# Predictions of a model fitted to DFT for possibly hypothetical materials

ML-r²SCAN+rVV10 with HSE06 band edges predicts that fluorine at the barium position in BaAgSb [P63/mmc] (under the most favorable growth conditions for the defect) (remark: further charges may be stable) has an E_f(q = -1, E_F = E_VBM) of 1.6 eV. ML-r²SCAN with HSE06 band edges gives hydrogen at an interstitial site in MgB2C2 [Cmce] (under the most favorable growth conditions for the defect) (remark: further charges may be stable) an E_f(q = -1, E_F = E_VBM) of 3.4 eV.